{"compound": "Pt5SiAs", "space_group": "Pmm2, no. 25", "method": "ML-r2SCAN", "colour parameter L*": 80.5}
{"compound": "Sr2H16C18N3F5", "space_group": "R-3m, no. 166", "method": "ML-r²SCAN+rVV10", "band gap pressure coefficient [meV/GPa]": -109}